Estimates for ideal, clean interfaces

dititanium oxide (011̄1) (P3̄m1)/chromium(110) (Im3̄m) interface by ML-predicted r²SCAN+rVV10 => ideal work of separation (W_sep) 3.11 J/m^2
Rh(001) on Al2O3(11−20) (corundum structure) by ML-predicted r²SCAN+rVV10 (remark: this method failed a lab check: a work of adhesion's change between two substrates) => separation work 1.62 J/m^2
tungsten diphosphide (021) (Cmc2₁)/niobium disilicide (101̄0) (P6₂22) interface by ML-predicted r²SCAN+rVV10 => ideal work of separation (W_sep) 2.78 J/m^2
zirconia(111) (Fm3̄m)/NbBO₄(100) (I4₁/amd) interface by ML-predicted r²SCAN+rVV10 => ideal work of separation (W_sep) 1.39 J/m^2